Learned estimates of DFT results for materials that may not exist.

[ML-r²SCAN] SnNi2Se3 (P-1, triclinic): B_0 = 48.3 GPa
[ML-r²SCAN+rVV10] TePdS (P2221): shear modulus = 20.9 GPa
[ML-HSE06 with spin–orbit coupling] Si/In0.4375Ga0.5625As0.3125P0.6875 on Si0.75Ge0.25(001) (remark: this method failed a lab check): conduction band step from the first layer to the second layer = 0.46 eV
[ML-r²SCAN+rVV10 with HSE06 band edges] Te (R-3, rhombohedral), Te self-interstitial, in the growth that favours it most (remark: further charges may be stable): midgap formation energy = 1.45 eV
[ML-r²SCAN] Mn6BP(010) (C2, monoclinic): vacuum work function = 4.06 eV
[ML-HSE] SnRh2V2Si (Pm, monoclinic): predicted E_gap = 1.02 eV
[ML-r²SCAN] ScAgSrS3 (P21/m, monoclinic) (remark: without LO-TO splitting): top zone-centre optical mode = 323 cm-1
[ML-r²SCAN+rVV10 with HSE06 band edges] interface between Zn(0001) and Zr-terminated SrZrO3(010) (orthorhombic perovskite type): electron injection barrier = 1.88 eV
[ML-r²SCAN] a-Ti–Nb–Si–O (20.3 at.% Ti, 7.1 at.% Nb, 4.8 at.% Si and 67.8 at.% O) (remark: a learned potential made the glass): static relative permittivity = 21.8
[ML-r²SCAN+rVV10 with HSE06 band edges] interface between In(101) and Mg2SiO4(100) (olivine type): electron injection barrier = 2.96 eV
[ML-r²SCAN] AuSr2O2Cl(11-23) (R-3m, rhombohedral): E_surf = 0.59 J m⁻²
[ML-r²SCAN+rVV10] bilayer NiAsSe3 (remark: this method failed a lab check): separation energy per unit area = 0.311 J m⁻²
[ML-r²SCAN+rVV10 with HSE06 band edges] P4/nmm CaHBr(001) deposited on F-43m ZnSe(100): valence band step from the substrate to the film = -1.90 eV
[ML-HSE] NaYRuH6 (F-43m), (210) surface, from the bulk band edges: ionisation energy = 5.79 eV
[ML-r²SCAN] Mo3O7F2 (C2, monoclinic) (remark: without LO-TO splitting): top zone-centre optical mode = 879 cm-1
[ML-r²SCAN+rVV10] R-3m NaInSe2(10-14)/C2/c Lu2SiO5(11-1) junction (remark: this method failed a lab check): work of separation per unit area = 0.84 J m⁻²
[ML-r²SCAN+rVV10] Ti5H6ClN3O2 (Aea2, orthorhombic): B_0 = 66 GPa
[ML-r²SCAN+rVV10] amorphous As13Si11S47Se29 (remark: a learned potential made the glass): mass density ρ_m = 2.95 g/cm³
[ML-r²SCAN] Mg3Sr2O5 (P-1, triclinic) (remark: without LO-TO splitting): top zone-centre optical mode = 639 cm-1
[ML-r²SCAN] Mn2YGe2(103) (I4/mmm, tetragonal): vacuum work function = 3.94 eV
[ML-r²SCAN] LiCa6MnRu2O12 (P-1), at 300 K: lattice thermal conductivity κ_pure of isotopically pure material = 3.20 W/m-K
[ML-r²SCAN] AlY3B (Pm-3m, cubic): shear modulus = 42.5 GPa
[ML-r²SCAN] FeZn2Al4Ti2La (P3m1, trigonal): predicted E_gap = 0.00 eV
[ML-r²SCAN] RbP (P4/nmm): formation enthalpy = -0.45 eV/atom
[ML-r²SCAN] AuCu2Sc3 (P4/mmm, tetragonal): shear modulus = 44.5 GPa
[ML-PBE0] SiO2 (P3221, trigonal), N incorporated on the O sublattice (remark: further charges may be stable): E(0/-) - E_VBM = 4.32 eV
[an ML model of a learned potential] a-SiAsS (atomic ratio Si:As:S = 22:19:59): ρ_mass = 2.12 g/cm³
[ML-GGA-PBEsol] Na2Ga4BO8 (P-3): electronic dielectric constant = 3.23
[ML-DD-RSH-CAM] AgSeO3F (P21, monoclinic), O antisite on the F site (remark: further charges may be stable): E(0/-) - E_VBM = 2.61 eV
[ML-HSE] Sn7MnO16(001) (Immm, orthorhombic), from the bulk band edges: ionisation energy = 8.60 eV
[ML-r²SCAN with HSE06 band edges] GdAgGe2O6 (C2/c, monoclinic), Mg incorporated on the Gd sublattice (remark: further charges may be stable): E(0/-) - E_VBM = 1.31 eV
[ML-r²SCAN] Ti3Ta5Sc14C11S7 (R-3m, rhombohedral): Drude plasma energy ħΩ_p = 2.42 eV